{"compound": "amorphous In₀.₇₂W₀.₁₂Ga₀.₁₁Hf₀.₀₅O₁.₇₀₅", "method": "ML-r²SCAN+rVV10", "remark": "a learned potential made the glass", "gravimetric density [g/cm3]": 6.94}
{"compound": "Al₂H₃F₃", "space_group": "R32", "method": "ML-r²SCAN", "formation energy per atom [eV per atom]": -2.01}
{"compound": "YbSrNa₂As₂", "space_group": "P4̄m2", "method": "ML-r²SCAN+rVV10", "electron effective mass [m_0]": 0.48}
{"compound": "P42/nmc HfO2(001) on Pa-3 MgSe2(100)", "method": "ML-r²SCAN+rVV10 with HSE06 band edges", "valence band offset Ev(HfO₂) − Ev(MgSe₂) [eV]": -3.24}
{"compound": "In₀.₈₁₂₅Al₀.₁₈₇₅As/In₀.₅₆₂₅Al₀.₄₃₇₅As₀.₈₇₅P₀.₁₂₅ heterojunction, coherently strained to (001)-oriented InP", "method": "ML-HSE06+SOC", "remark": "this method failed a lab check", "valence band offset Ev(In₀.₈₁₂₅Al₀.₁₈₇₅As) − Ev(In₀.₅₆₂₅Al₀.₄₃₇₅As₀.₈₇₅P₀.₁₂₅) [eV]": 0.26}
{"compound": "ZrSiSe/monolayer h-BN contact", "method": "ML-r²SCAN+rVV10 with HSE06 band edges", "remark": "this method failed a lab check", "Schottky barrier to the conduction band [eV]": 3.78}
{"compound": "amorphous Nb49Zr29Ba22 oxide", "method": "ML-r²SCAN with HSE06's shift", "remark": "a learned potential made the glass; this method failed a lab check", "predicted Tauc-plot optical bandgap [eV]": 4.54}
{"compound": "RhAg₂Ga₃Zn₂Sr₂", "space_group": "P4̄m2", "method": "ML-r²SCAN", "shear modulus [GPa]": 21.8}
{"compound": "C13H14N2O3", "space_group": "P-1", "system": "(110) surface", "method": "ML-r²SCAN", "surface energy γ [J m⁻²]": 0.07}
{"compound": "CoSi₂(111)/monolayer BiOBr contact", "method": "ML-r²SCAN+rVV10 with HSE06 band edges", "remark": "this method failed a lab check", "Schottky barrier to the conduction band [eV]": 0.07}
{"compound": "PtIr₂Ca₁₂Sr₄₆", "space_group": "R3̄m", "system": "neutral Sr vacancy, Sr-rich", "method": "ML-r²SCAN", "E_f [eV]": 0.60}
{"compound": "LiNa₂CN₂", "space_group": "P4/nmm", "method": "ML-r²SCAN+rVV10", "predicted bandgap energy [eV]": 0.00}